## GaCu2Se3 (Imm2)
ML-r²SCAN results
shear modulus G: 24.7 GPa

## SrGe on GaAs(001)
ML-r²SCAN results
γ_int: -0.40 J m⁻²

## melt-quenched amorphous Hf0.76Al0.13La0.11O1.88
ML-r²SCAN+rVV10 results
remark: a learned potential made the glass
mass density: 8.46 g/cc

## GaMg2AgSe4 (I-42m), Ga-on-Mg antisite
ML-HSE06 results
remark: further charges may be stable
transition level ε(0/+) measured from the VBM: 2.42 eV

## C3H6Br4O (C2)
ML-r²SCAN+rVV10 results
electron effective mass m*: 2.9 mₑ

## WPrSrKO6 (F-43m)
ML-HSE06 results
remark: 4f levels left out
predicted energy gap: 3.94 eV

## WTe2(001) on top of SnO2(101)
ML-r²SCAN+rVV10 results
remark: this method failed a lab check
interface separation energy: 0.43 J m⁻²

## MnHg2Te3 (Imm2), vacant Te site
ML-HSE06 results
remark: further charges may be stable
transition level ε(-/0) measured from the VBM: 0.80 eV